Ba3Na12Pa2O14 (C2/m)
functional: ML-r2SCAN
predicted E<sub>g</sub>: 3.28 eV